Learned estimates of DFT results for possibly hypothetical materials (not simulated directly).

## orthorhombic SrV3Sb4 (Fmmm), neutral vacant strontium site, Sr-rich
ML-DFT-r2SCAN results
formation energy: 2.97 eV

## trigonal CsY2AuO4 (P-3m1), (10-10) surface plane, from the bulk band edges
ML-DFT-HSE06 results
ionization potential: 4.63 eV

## cubic BaSnO3(110) covered by orthorhombic CoGe2(201)
ML-r2SCAN+rVV10 results
remark: this method failed a lab check
work of separation: 1.45 J/m²

## gallium-tellurium glass (57 at.% Ga and 43 at.% Te)
ML-DFT-r2SCAN results
remark: a learned potential made the glass
static dielectric constant: 17.5

## Li2SmErGeS2O4 (Cmc21)
ML-DFT-r2SCAN results
shear modulus: 46.8 GPa

## triclinic Ra9Nb10O30 (P-1), (001) surface plane
ML-DFT-r2SCAN results
surface energy: 1.06 J/m2

## rhombohedral Tm3Sc5O12 (R-3), temperature: 300
ML-DFT-r2SCAN results
mean lattice thermal conductivity with one isotope of each element at 300 K by the Boltzmann equation in r2SCAN: 9.2 W/(m K)

## monoclinic Al3Zn2GaAu3 (P2/m)
ML-DFT-PBEsol results
formation energy: -0.25 eV/atom

## OsNb/a-HfSiO4
ML-DFT-r2SCAN results
remark: a learned potential made the glass; this method failed a lab check
effective work function: 4.16 eV

## orthorhombic In2CuRuPt2 (Pmmm), neutral vacant indium site, In-rich
ML-DFT-r2SCAN results
formation energy: 2.38 eV

## AlN(10-10) contacted by HfRh3
ML-r2SCAN with HSE06 band edges results
remark: this method failed a lab check
electron barrier: 2.95 eV

## amorphous Co82Mg18
ML-DFT-r2SCAN results
remark: a learned potential made the glass
formation energy: 0.09 eV/atom